Estimated by a model fitted to DFT

| Compound | Symmetry | Case | Theory | Remark | Result |
|---|---|---|---|---|---|
| α-quartz SiO2 | - | 1NN complex of an extra Cu atom between lattice sites with one N atom in an interstitial position | surrogate HSE06 | shallow levels aren't counted | transition level above valence band (+2/+1) 0.93 eV |
| wurtzite GaN | - | Ti at a Ga site beside Sr on the Ga site | ML-estimated HSE06 | shallow levels aren't counted | +1/0 ionization level above the VBM 0.31 eV |
| monoclinic ZrO2 | - | Si at an O site paired with a Mn interstitial | estimated HSE06 | shallow levels aren't counted | location of ε(-1/-2) above the valence band edge 4.39 eV |
| α-Al2O3 | - | Br_O-Zn_Al complex | ML-predicted HSE06 | shallow levels aren't counted | transition level above valence band (+1/0) 1.09 eV |
| 4H-SiC | - | nearest-neighbor pair of a F interstitial and W substituting for C | surrogate HSE06 | shallow levels aren't counted | transition level above valence band (+3/+1) 0.1 eV |
| monoclinic HfO2 | - | C on O's site next to Re on Hf's site | ML-HSE06 | shallow levels aren't counted | transition level above valence band (+8/+6) 1.4 eV |
| hexagonal La2O3 | - | Mn_i defect directly beside a single C atom replacing O | ML-HSE06 | shallow levels aren't counted | ε(+7/+5) above the valence band maximum 2.21 eV |
| zinc-blende SiGe | F-43m | Ag_Si-O_i complex, an ordered alloy | ML-HSE06 | shallow levels aren't counted | transition level above valence band (0/-1) 0.41 eV |
| β-Si3N4 | - | complex of an interstitial Fe atom and the V_Si defect at nearest-neighbour separation | estimated HSE06 | shallow levels aren't counted | (-2/-3) level measured from the valence band maximum 3.92 eV |
| zinc-blende GaAs | - | single Sn atom replacing Ga and substitutional Re on the Ga site side by side | ML-estimated HSE06 | shallow levels aren't counted | thermodynamic +1/0 level above the valence band 1.02 eV |
| bixbyite Sc2O3 | - | nearest-neighbour configuration of substitutional Ba on the Sc site and a vacancy on the O sublattice | ML-estimated HSE06 | shallow levels aren't counted | transition level above valence band (-1/-2) 5.68 eV |
| diamond cubic Si | Fd-3m | Si vacancy paired with interstitial Na | ML-predicted HSE06 | shallow levels aren't counted | ε(+1/0) − E_V 0.23 eV |